Read every value below as a machine-learned estimate of what the stated method would give, not as a calculation or measurement. Some random noise has been added.

With exchange and correlation described by ML-HSE06, the pair binding energy for neutral pair from neutral constituents (energy cost of separating the pair) for Br on Si's site next to O on Si's site in diamond cubic Si (Fd-3m) is 2.9 eV.
For a system consisting of the Pd_i defect attached to a monovacancy with four Al substituted in its first shell in Ge (remark: all defects neutral), the ML-HSE06 incremental interstitial binding energy is about 3.1 eV.
Based on ML-HSE06, the binding energy (positive if they attract) (between neutral defects) for the Fe–Ag complex (Fe_i–Ag_i) in zincblende SiGe (an ordered alloy) is estimated at about 0.4 eV.
The ML-HSE06 number for the pairing energy (energy released on pairing) for neutral pair from neutral constituents of interstitial Pd next to interstitial Ta in diamond cubic Si (Fd-3m) is 1.17 eV.
With exchange and correlation described by ML-HSE06, the binding energy of the complex (neutral pair from neutral constituents, isolated defects minus complex) for Sr on Ge's site next to vanadium on Si's site in zinc-blende SiGe (F-43m, an ordered alloy) is 3.0 eV.
The ML-HSE06 functional places the interstitial trapping energy for one N atom in an interstitial position attached to a monovacancy with three Bi substituted in its first shell in α-germanium (remark: all defects neutral) at 1.3 eV.
Applied to the InZnV cluster in diamond-cubic Ge (#227), ML-HSE06 gives the total complex binding energy (summed formation energies of the neutral constituents minus that of the neutral cluster) as 2.3 eV.
The ML-HSE06 result for the binding energy Eb (neutral defects, positive means attraction) of cadmium at a substitutional site paired with palladium at an interstitial site in diamond cubic silicon (Fd-3m) is 1.7 eV.
In the ML-HSE06 description of the Zn2NV cluster in diamond-cubic Ge (Fd-3m), the total binding energy (energy released on assembling the neutral cluster from isolated neutral defects) is 3.22 eV.
Next is the vacancy-dopant cluster SGaV in diamond cubic Si (Fd-3m, cubic), where ML-HSE06 puts the total complex binding energy (summed formation energies of the neutral constituents minus that of the neutral cluster) at 4.4 eV.
According to ML-HSE06, the binding energy (positive if they attract) (between neutral defects) for the complex formed by an arsenic atom occupying a germanium lattice site and a calcium atom occupying a silicon lattice site in zinc blende SiGe (an ordered alloy) equals about 2.1 eV.
